{"formula": "ScAgGa", "sg": "#194", "xc": "ML-r2SCAN+rVV10", "bulk modulus B [GPa]": 96}
{"formula": "Ca2YCu9Au6", "sg": "#166", "xc": "ML-r²SCAN", "bulk modulus B [GPa]": 114}
{"formula": "GeF2", "sg": "#62", "xc": "ML-r2SCAN+rVV10", "bulk modulus B [GPa]": 21.1}
{"formula": "Mg3TiSe5", "sg": "#15", "xc": "ML-r2SCAN+rVV10", "bulk modulus B [GPa]": 63}
{"formula": "ordered Hf2.5Zr0.5C2", "sg": "#12", "xc": "ML-r2SCAN+rVV10", "bulk modulus B [GPa]": 177}
{"formula": "Y7RhZr8As16", "sg": "#2", "xc": "ML-PBEsol", "bulk modulus B [GPa]": 102}
{"formula": "ErI3", "sg": "#12", "xc": "ML-r2SCAN+D4", "bulk modulus B [GPa]": 10.5}
{"formula": "Sc2Ni2Pb", "sg": "Cmmm", "xc": "ML-r²SCAN", "bulk modulus B [GPa]": 95}